# Estimates from a network trained on simulations for materials that may not exist (not simulated directly)

The (010) surface of LiAlNi2Mo8O20 (Cc) was studied in ML-r²SCAN+U, where its surface energy per unit area equals 1.41 J/m2.
Within ML-r²SCAN+rVV10, the (221) face of HfRhOsAl (#216) is found to have a surface energy per unit area of 3.13 J/m2.
Within ML-r²SCAN+rVV10, the (010) face of H2BOF3 (#14) is found to have a surface energy per unit area of 0.25 J/m2.
The (11-23) face of ordered In1.5Ga0.5S3 (#148) was studied in ML-DFT-r2SCAN, where its surface energy per unit area equals 0.33 J/m2.
Within ML-r²SCAN+rVV10, the (11-2) face of AuAsSe (#8) is found to have a surface energy per unit area of 0.52 J/m2.
Within ML-r²SCAN+U, the (13-41) face of Ag2Mn(BO3)2 (#148) is found to have a surface energy per unit area of 0.80 J/m2.
Within ML-DFT-r2SCAN, the (001) surface of HBS2 (P212121) is found to have a surface energy per unit area of 0.08 J/m2.
The (010) face of La3Hf2Al4 (#14) was studied in ML-r²SCAN+rVV10, where its surface energy per unit area equals 1.36 J/m2.